Estimates for ideal, clean interfaces

{"compound": "Pd3B (001) (Pnma) on Pt (111) (Fm-3m)", "method": "surrogate r2SCAN+rVV10", "ideal work of separation (W_sep) [J/m²]": 3.6}
{"compound": "Ru (10-10) (P63/mmc) on HfN (100) (Fm-3m)", "method": "surrogate r2SCAN+rVV10", "ideal work of separation (W_sep) [J/m²]": 3.87}
{"compound": "P4132 Nb3Al2C(110) on R3m BaTiO3(11-20)", "method": "surrogate r2SCAN+rVV10", "remark": "this method failed a lab check: work of separation", "ideal work of separation (W_sep) [J/m²]": 1.99}
{"compound": "NiSi (111) (Pnma) on CoGa3 (100) (P42/mnm)", "method": "surrogate r2SCAN+rVV10", "ideal work of separation (W_sep) [J/m²]": 2.79}
{"compound": "Cu3Au (111) (Pm-3m) on Tb (0001) (P63/mmc)", "method": "surrogate r2SCAN+rVV10", "ideal work of separation (W_sep) [J/m²]": 2.98}
{"compound": "NbB (111) (Cmcm) on BaAu2O4 (112) (I41/a)", "method": "surrogate r2SCAN+rVV10", "remark": "this method failed a lab check: work of separation", "ideal work of separation (W_sep) [J/m²]": 4.21}
{"compound": "N-terminated δ-MoN-type MoN (11−20) with a CuAu (101) overlayer", "method": "surrogate r2SCAN+rVV10", "remark": "this method has passed no lab check, and failed one on pairs that react", "separation work [J/m²]": 1.56}
{"compound": "Pt (100) (Fm-3m) on ZnSiAs2 (100) (I-42d)", "method": "surrogate r2SCAN+rVV10", "remark": "this method failed a lab check: work of separation", "ideal work of separation (W_sep) [J/m²]": 3.11}
{"compound": "VTc (110) (Pm-3m) on Co2B (110) (I4/mcm)", "method": "surrogate r2SCAN+rVV10", "ideal work of separation (W_sep) [J/m²]": 5.31}
{"compound": "Mo5Si3 (101) (I4/mcm) on Hf2Te (100) (C2/m)", "method": "surrogate r2SCAN+rVV10", "ideal work of separation (W_sep) [J/m²]": 2.75}
{"compound": "PaAs (100) (Fm-3m) on CdS (110) (F-43m)", "method": "surrogate r2SCAN+rVV10", "remark": "this method failed a lab check: work of separation", "ideal work of separation (W_sep) [J/m²]": 1.17}
{"compound": "NbAs (001) (I41md) on Hf3Ge2 (110) (P4/mbm)", "method": "surrogate r2SCAN+rVV10", "ideal work of separation (W_sep) [J/m²]": 4.21}
{"compound": "BaTiO3 (110) (P4mm) on SrY2O4 (001) (Pnma)", "method": "surrogate r2SCAN+rVV10", "ideal work of separation (W_sep) [J/m²]": 1.78}
{"compound": "Cr3Si (100) (Pm-3n) on LaCd (100) (Pm-3m)", "method": "surrogate r2SCAN+rVV10", "ideal work of separation (W_sep) [J/m²]": 3.05}
{"compound": "ZrGe2 (010) (Cmcm) on YSi2 (101) (I41/amd)", "method": "surrogate r2SCAN+rVV10", "ideal work of separation (W_sep) [J/m²]": 2.37}
{"compound": "V3Ge (100) (Pm-3n) on AgCoO2 (0001) (P63/mmc)", "method": "surrogate r2SCAN+rVV10", "remark": "this method failed a lab check: work of separation", "ideal work of separation (W_sep) [J/m²]": 2.63}